ML estimates for materials that may not exist (not first-principles results).

When the (1 1 0) surface of zincblende InN is calculated with ML-RPBE, the RPBE Ead(OH) is 0.5 eV.
When MnFe2Al2 [Cmmm] is calculated with ML-r2SCAN meta-GGA, the plasma energy ħω_p is 3.7 eV.